Machine-learning estimates for materials that may not exist (not first-principles results):

ML-r2SCAN+rVV10 gives a neutral Sb vacancy in YSbS3 [P21/c] (Sb-rich) a ΔEf of 1.94 eV. ML-r2SCAN+rVV10 gives a neutral selenium-site vacancy (V_Se) in Sc8Se3S9 [P-1, No. 2] (Se-rich limit) a ΔEf of 4.13 eV. ML-DFT (r2SCAN) gives a neutral aluminum-site vacancy (V_Al) in Y3Al2Ge2 [Immm, No. 71] (Al-rich limit) a ΔEf of 1.46 eV. ML-r2SCAN+rVV10 predicts that a neutral tellurium-site vacancy (V_Te) in KSrCaLaTe4 [P2/m, No. 10] (Te-rich limit) has a ΔEf of 4.44 eV. ML-r2SCAN+D4 predicts that a neutral sulfur-site vacancy (V_S) in NiSc2S3 [C2/c, No. 15] (S-rich limit) has a ΔEf of 3.77 eV. ML-DFT (r2SCAN) gives a neutral lanthanum-site vacancy (V_La) in LaBiO3 [C2/c, No. 15] (La-rich limit) a ΔEf of 12.28 eV. ML-DFT (r2SCAN) predicts that a neutral nitrogen-site vacancy (V_N) in MgZrN2 [Pnma, No. 62] (N-rich limit) has a ΔEf of 3.73 eV. ML-DFT (r2SCAN) predicts that a neutral gold-site vacancy (V_Au) in KAu11Ga20 [P4mm, No. 99] (Au-rich limit) has a ΔEf of 0.81 eV. ML-DFT (r2SCAN) gives a neutral uranium-site vacancy (V_U) in UAsSe [P4/nmm, No. 129] (U-rich limit) a ΔEf of 3.88 eV. ML-DFT (r2SCAN) predicts that a neutral oxygen-site vacancy (V_O) in PbGa2O5 [Cmcm, No. 63] (O-rich limit) has a ΔEf of 1.48 eV. ML-DFT (r2SCAN) gives a neutral oxygen-site vacancy (V_O) in Li4Cu3Ni3Te2O16 [R32, No. 155] (O-rich limit) a ΔEf of 1.23 eV. ML-DFT (r2SCAN) predicts that a neutral Ir vacancy in Er2IrSe [P63/mmc] (Ir-rich) has a ΔEf of 1.41 eV.